Surrogate-model predictions

With ML-r²SCAN, we obtain for Pd12InBi3 (P4/mmm) a bulk modulus of 149 GPa.
With ML-r²SCAN, we obtain for SrMo on amorphous ZrO2 (remark: a learned potential made the glass; this method failed a lab check) an effective work function of 3.56 eV.
With ML-r²SCAN, we obtain for a neutral Va_S center in ordered ZnSe₀.₇₅S₀.₂₅ (R3m, rhombohedral) (S-rich) a formation energy of 4.00 eV.
With ML-r2SCAN with HSE06's shift, we obtain for a-Hf₀.₅₅Ta₀.₃₃Mg₀.₁₂O₂.₀₄₅ (remark: a learned potential made the glass; this method failed a lab check) a predicted Tauc gap of 4.96 eV.
Calculations on KNbO3/CaZr0.75Ti0.25O3 on BiScO3(001) with an ML model of a dielectric-dependent hybrid with spin–orbit coupling (remark: this method failed a lab check) yield an electron barrier from the first layer into the second of 1.56 eV.
With ML-r²SCAN, we obtain for La₃Nd₃Zn₂Cu₄O₁₅ (P2₁/m, monoclinic) (remark: 4f levels left out) a predicted band gap of 0.68 eV.
With ML-r2SCAN+rVV10, we obtain for monolayer HfS₂ in contact with ZrN(100) a unrelaxed work of separation of 1.74 J/m².
With ML-r²SCAN, we obtain for amorphous Si53B38Ta9 (remark: a learned potential made the glass; the modulus is about 15% above a fully relaxed glass's) a Young's modulus of 129 GPa.